Task: estimate the ML-r²SCAN result for NbHfSi2As2 (space group P4mm, tetragonal).
Answer: bulk modulus 146 GPa

Q: What does ML-r²SCAN give for In2CuZn21Te24 (space group Pm, monoclinic)?
A: The shear modulus is 21.4 GPa.

Q: What does ML-r²SCAN give for amorphous silicon aluminum oxynitride (Al/(Si+Al) = 0.03, N/(N+O) = 0.1) (remark: a learned potential made the glass)?
A: The static dielectric constant is 4.24.

Task: estimate the ML-r²SCAN result for a neutral oxygen vacancy defect in CrBAsO (space group Pmc21, orthorhombic) (under oxygen-rich conditions).
Answer: defect formation energy 4.56 eV

Task: estimate the ML-r2SCAN, quasi-harmonic to first order result for PtWTa2 (space group P4/nmm, tetragonal).
Answer: mean linear thermal expansion at 300 K by r2SCAN 6.3 10⁻⁶/K

Task: estimate the ML-r²SCAN result for LaInV2O8 (space group I-4m2, tetragonal).
Answer: static permittivity 17.1

Q: What does ML-r2SCAN+rVV10 with HSE06 band edges give for a native arsenic interstitial in Ag7AsS6 (space group P213, cubic) (optimal growth conditions for forming the defect) (remark: further charges may be stable)?
A: The formation energy with Fermi level in mid gap is 1.54 eV.

Q: What does ML-r2SCAN+rVV10 give for Zn2CuSr2P3 (space group P63/mmc, hexagonal)?
A: The hole mass is 0.34 m_e.